LiCa$_2$IH$_3$F (001) (No. 2); ML-r2SCAN+rVV10; ionization potential: 6.0 eV
Ca$_8$Sb$_4$H$_2$O (No. 4); ML-HSE06; electronic permittivity: 7.5
Zr$_3$MnZn$_2$Si$_2$O$_{13}$ (No. 160); ML-r2SCAN; energy of formation: -2.9 eV per atom
Sn(100) deposited on Nb$_2$C(01$\bar{1}$1) (anti-CdI2 structure); ML-r2SCAN+rVV10 (remark: this method failed a lab check); work of separation: 2.4 J/m²
amorphous Ti$_{30.2}$Al$_{3.7}$O$_{66}$; ML-r2SCAN (remark: a learned potential made the glass); static dielectric constant: 29
C6H18F4GeP2 (P21/c); ML-HSE06; predicted band gap: 6.6 eV
amorphous MoP (atomic ratio Mo:P = 83:17); ML-r2SCAN (remark: a learned potential made the glass); density: 9.2 g/cm³
ZrNi$_2$Ga in contact with Si(111), with interfacial F; ML-r2SCAN with HSE06 band edges (remark: this method failed a lab check); electron barrier: 0.4 eV
NiAlO$_3$ (No. 2), at a temperature of 300 K; ML-r2SCAN+U; isotopically pure lattice thermal conductivity: 23 W/(m K)
ZnSiAsSb (No. 24), antimony on the arsenic site, at the chemical potential limit most favorable to the defect; ML-r2SCAN with HSE06 band edges (remark: further charges may be stable); formation energy with Fermi level in mid gap: 0.0 eV
Ge$_2$SeS (No. 26), antimony substitutional on selenium, at the chemical potential limit most favorable to the defect; ML-r2SCAN+rVV10 with HSE06 band edges (remark: further charges may be stable); formation energy with Fermi level in mid gap: 0.8 eV
α-FeSi$_2$ in contact with AlP(001); ML-r2SCAN; interface energy: 1.7 J/m²
KLiPbO$_3$ (No. 63); ML-r2SCAN; electronic permittivity by r2SCAN: 3.8
CuZn(110)–1L Sb$_2$Te$_3$ interface; ML-r2SCAN+rVV10; unrelaxed work of separation: 0.8 J/m²
Ni with Sr in solid solution (500 K); ML-r2SCAN; free energy of segregation to grain boundaries: -2.2 eV
Al(111)–1L SnS$_2$ interface; ML-r2SCAN+rVV10; unrelaxed work of separation: 6.7 J/m²
Ir3CoGe4 (P4/mmm); ML-r2SCAN; resistivity at 300 K: 21 μΩ cm
Ba$_4$Na$_6$CaAl$_6$S$_{14}$ (No. 164); ML-r2SCAN+rVV10; predicted band gap: 1.4 eV
amorphous SbSeS (atomic ratio Sb:Se:S = 26:28:46); ML-r2SCAN+rVV10 (remark: a learned potential made the glass); formation energy: -0.1 eV/atom
RaSiAsP (No. 15); ML-r2SCAN and r2SCAN+rVV10; electronic permittivity: 9
Ti(0001) deposited on SiC(110) (zinc blende structure); ML-r2SCAN+rVV10 (remark: this method failed a lab check); work of separation: 4.6 J/m²
LaIr$_5$ in contact with InGaP$_2$(001); ML-r2SCAN with HSE06 band edges (remark: this method failed a lab check); electron barrier: 0.7 eV
MoPt$_4$Cu (No. 12); ML-r2SCAN; plasma frequency: 4.9 eV
Fe(C$_4$H$_4$V$_8$)(SCV)$_2$·2H$_2$O (No. 2); ML-r2SCAN+rVV10; predicted band gap: 0.0 eV